Machine-learning estimates for known or invented materials (not simulated directly)

Crystal  Symmetry  Case  Theory  Remark  (+1/0) level's depth below the conduction band minimum [eV]
Sr3Ca3Sc2Ga2O12  I4/mmm  Ga on Sr's site  ML-DD-RSH-CAM  further charges may be stable  2.08
tetragonal AgHg2AlTe4  I-42m  substitutional holmium on the mercury site  ML-DD-RSH-CAM  further charges may be stable; 4f levels left out  0.00